{"compound": "S2CoB2", "space_group": "Immm", "method": "ML-r2SCAN meta-GGA", "ferromagnetic stabilization energy relative to the lowest competing magnetic order [meV per magnetic atom]": -19}
{"compound": "Na3Rh2Sb4", "space_group": "P-6m2, #187", "method": "ML-r2SCAN meta-GGA", "R(650 nm) [%]": 45.6}
{"compound": "Tl3Co3Ta2S8", "space_group": "C2, #5", "method": "ML-r2SCAN+rVV10 and r2SCAN", "max. longitudinal piezo coefficient e [C/m2]": 0.26}
{"compound": "CuZnIn", "space_group": "Pmmm, #47", "method": "ML-r2SCAN meta-GGA", "stiffness matrix element C12 [GPa]": 56}